orthorhombic Cs2ZnSn in Cmcm
functional: ML-r2SCAN shifted to the HSE06 gap
direct absorption onset at α = 1 μm⁻¹: 1.1 eV

rhombohedral Cs2Fr2ZnAs2 in R-3m
functional: ML-r2SCAN+rVV10 shifted to the HSE06 gap
direct absorption onset at α = 1 μm⁻¹: 2.0 eV

Rb2LiYbF6 in Fm-3m
functional: ML-r2SCAN shifted to the HSE06 gap
direct absorption onset at α = 1 μm⁻¹: 7.5 eV

triclinic Tl2SbS4 in P-1
functional: ML-r2SCAN+rVV10 shifted to the HSE06 gap
direct absorption onset at α = 1 μm⁻¹: 2.2 eV

monoclinic Zn2TeI3 in P2_1/c
functional: ML-r2SCAN+rVV10 shifted to the HSE06 gap
direct absorption onset at α = 1 μm⁻¹: 2.9 eV

triclinic CdC2S2N2H6I2 in P-1
functional: ML-r2SCAN+rVV10 shifted to the HSE06 gap
direct absorption onset at α = 1 μm⁻¹: 4.2 eV

orthorhombic CuInTeS in I2_12_12_1
functional: ML-r2SCAN shifted to the HSE06 gap
direct absorption onset at α = 1 μm⁻¹: 0.9 eV

monoclinic LuCu2ScS4 in P2/m
functional: ML-r2SCAN+rVV10 shifted to the HSE06 gap
direct absorption onset at α = 1 μm⁻¹: 2.6 eV

monoclinic SrAl2GeO6 in C2/c
functional: ML-r2SCAN shifted to the HSE06 gap
direct absorption onset at α = 1 μm⁻¹: 5.8 eV

tetragonal BaMnBr4 in I4_1/amd
functional: ML-r2SCAN+U+rVV10 shifted to the HSE06 gap
direct absorption onset at α = 1 μm⁻¹: 5.2 eV

triclinic C13H10BrClO in P-1
functional: ML-r2SCAN+rVV10 shifted to the HSE06 gap
direct absorption onset at α = 1 μm⁻¹: 3.8 eV

orthorhombic AgLiF7 in Pnma
functional: ML-r2SCAN shifted to the HSE06 gap
direct absorption onset at α = 1 μm⁻¹: 2.5 eV

orthorhombic K2CdSn in Cmcm
functional: ML-r2SCAN shifted to the HSE06 gap
direct absorption onset at α = 1 μm⁻¹: 0.9 eV

triclinic Sn14H13BrO3 in P-1
functional: ML-r2SCAN+rVV10 shifted to the HSE06 gap
direct absorption onset at α = 1 μm⁻¹: 1.8 eV

SrBPO5 in P3121
functional: ML-r2SCAN shifted to the HSE06 gap
direct absorption onset at α = 1 μm⁻¹: 8.5 eV

monoclinic TbY15O24 in C2
functional: ML-r2SCAN shifted to the HSE06 gap
direct absorption onset at α = 1 μm⁻¹: 5.7 eV

orthorhombic Rb2TcN3 in Cmcm
functional: ML-r2SCAN shifted to the HSE06 gap
direct absorption onset at α = 1 μm⁻¹: 1.5 eV

monoclinic RbLiZnSe2 in C2/m
functional: ML-r2SCAN+rVV10 shifted to the HSE06 gap
direct absorption onset at α = 1 μm⁻¹: 2.9 eV

trigonal Ac2O2Se in P-3m1
functional: ML-r2SCAN shifted to the HSE06 gap
direct absorption onset at α = 1 μm⁻¹: 3.9 eV

tetragonal zirconium tetrafluoride in I4_1/amd
functional: ML-r2SCAN shifted to the HSE06 gap
direct absorption onset at α = 1 μm⁻¹: 8.3 eV

triclinic B20H26P4O6S2 in P-1
functional: ML-r2SCAN+rVV10 shifted to the HSE06 gap
direct absorption onset at α = 1 μm⁻¹: 4.7 eV

orthorhombic ScTaRh2Sb2 in Pmn2_1
functional: ML-r2SCAN shifted to the HSE06 gap
direct absorption onset at α = 1 μm⁻¹: 1.9 eV

orthorhombic BaSrScWO5N in Imm2
functional: ML-r2SCAN shifted to the HSE06 gap
direct absorption onset at α = 1 μm⁻¹: 3.5 eV

CaGaPaO5 in C2/c
functional: ML-r2SCAN shifted to the HSE06 gap + spin-orbit coupling
direct absorption onset at α = 1 μm⁻¹: 5.4 eV